* Na4MgBeSi3Ag2Se10 in I4/mmm, Be and Si on each other's sites, charge: 0: ML-r2SCAN+rVV10 formation energy of a close antisite pair 0.8 eV
* a-Sb75Li3S22: ML-r2SCAN+rVV10 (remark: a learned potential made the glass) Young's modulus (Y) 29 GPa
* amorphous SiO2/HfO2 gate stack with 75% B–25% Ta oxide dipole layer: ML-DFT-r2SCAN (remark: a learned potential made the glass; this method failed a lab check; the HfO2 is largely crystalline) ΔVth -0.22 V
* La6Cu5Al in Cmmm: ML-DFT-r2SCAN plasma frequency 3.5 eV
* Mn2V2GaC3 in P63/mmc: ML-DFT-r2SCAN incompressibility 199 GPa
* In0.5Al0.5As0.9375Sb0.0625/MgSSe (Se content 50%) heterojunction, strained to InP (001): ML-HSE06 + SOC (remark: this method failed a lab check) valence band step from MgS0.5Se0.5 to In0.5Al0.5As0.9375Sb0.0625 1.9 eV
* Th2HfO6 in P-3m1: ML-DFT-r2SCAN shear modulus G 94 GPa
* Ta(110) [Im-3m]/CaPtO3(110) [Pm-3m] contact, lattice match 2: ML-r2SCAN+rVV10 with HSE06 band edges (remark: this method failed a lab check) φBn 0.6 eV
* amorphous Ni82P15Ta3 alloy: ML-DFT-r2SCAN (remark: a learned potential made the glass) mass density (ρ) 8.9 g/cm³
* amorphous 81.7SiO2–14.2Na2O–4.1Al2O3 (mol%): ML-r2SCAN+rVV10 (remark: a learned potential made the glass) mass density (ρ) 2.3 g/cm³
* amorphous As34Ga9Se57: ML-r2SCAN+D3 (remark: a learned potential made the glass) predicted Eg excluding tail states 1.6 eV
* La3PtSi3 in C2/m, (10-1) surface: ML-DFT-r2SCAN surface energy 0.9 J m⁻²
* LaIr2/InP(110) stack: ML-DFT-r2SCAN interfacial energy σ 0.0 J m⁻²
* Au(111) [Fm-3m]/Zr3AlN(001) [Cmcm] interface: ML-r2SCAN+rVV10 (remark: this method failed a lab check) work of separation (WoS) 3.4 J m⁻²
* amorphous B76Mg16Si8 oxide: ML-r2SCAN+rVV10 (remark: a learned potential made the glass) Young's modulus (Y) 45 GPa
* Fe/F-terminated diamond(110) stack: ML-DFT-r2SCAN interfacial energy σ -0.5 J m⁻²
* Li3Mn2AsS6 in C2/m: ML-DFT-r2SCAN incompressibility 55 GPa
* amorphous SiO2/HfO2 gate stack with 75% P–25% Ba oxide dipole layer: ML-DFT-r2SCAN (remark: a learned potential made the glass; this method failed a lab check; the HfO2 is largely crystalline) ΔVth -0.75 V
* Gd10Sc3Au3O24 in P21/c, (010) facet, from the bulk band edges: ML-DFT-HSE06 E_vac − E_VBM 5.5 eV
* RuAl(110)/MoB2(01−12) (rhombohedral MoB2 type) stack: ML-r2SCAN+rVV10 (remark: this method failed a lab check) interfacial cleavage energy 3.8 J m⁻²
* NdCrGe3 in Cmcm: ML-r2SCAN, quasi-harmonic to first order r²SCAN orientation-averaged coefficient of linear thermal expansion at 300 K 15 ppm/°C
* a-Si0.66Ti0.2Ta0.14O1.123N0.632: ML-DFT-r2SCAN (remark: a learned potential made the glass) predicted Eg including tail states 2.0 eV
* Nb3Au2/InP(001) stack: ML-r2SCAN with HSE06 band edges (remark: this method failed a lab check) φBn 0.4 eV
* β-Al0.25In0.5Ga1.25O3/β-Al0.5In0.5GaO3 on β-AlGaO3(−201): an ML model of a dielectric-dependent hybrid + SOC (remark: this method failed a lab check) conduction band step from β-Al0.25In0.5Ga1.25O3 to β-Al0.5In0.5GaO3 0.1 eV